Machine-learning estimates, not calculations

Q: What does surrogate r²SCAN+rVV10 give for Fd3̄m ZrMo₂ (110) on a Pm3̄m TiRu (100) substrate?
A: The separation work is 5.18 J m⁻².

Task: estimate the surrogate r²SCAN+rVV10 result for Im3̄m W (100) on a R3̄m Tl₂O (0001) substrate (remark: this method failed a lab check: work of separation).
Answer: separation work 1.59 J m⁻²